Estimated by a model fitted to DFT

hexagonal NiAs (10-10)/hexagonal AlN (10-10); ML-r2SCAN+rVV10 (remark: this method failed a lab check: work of separation); work of separation (WoS): 1.47 J m-2
P63/mmc AlTi4N3(0001) on P42/mnm ZnSb2O6(100); ML-r2SCAN+rVV10 (remark: this method failed a lab check: work of separation); work of separation (WoS): 5.47 J m-2